| compound | symmetry | method | direct absorption onset at α = 1 μm⁻¹ [eV] |
|---|---|---|---|
| Mn2GaF6 | P4/mmm, tetragonal | ML-r2SCAN+U shifted to the HSE06 gap | 5.55 |
| K2WSe4 | Pnma, orthorhombic | ML-r2SCAN shifted to the HSE06 gap | 2.08 |
| PbCu(SO4)2 | C2/m, monoclinic | ML-r2SCAN+U shifted to the HSE06 gap | 4.02 |
| Sr2Cu2Ag4PbS6 | Cmc21, orthorhombic | ML-r2SCAN shifted to the HSE06 gap | 1.76 |
| GaVO4 | P21, monoclinic | ML-r2SCAN+U shifted to the HSE06 gap | 5.01 |
| K5NpN6 | C2/m, monoclinic | ML-r2SCAN shifted to the HSE06 gap | 2.01 |
| CH4MoN2O4 | P2/c, monoclinic | ML-r2SCAN+rVV10 shifted to the HSE06 gap | 4.54 |
| C34H30N2SiZn12 | P-1, triclinic | ML-r2SCAN+rVV10 shifted to the HSE06 gap | 3.07 |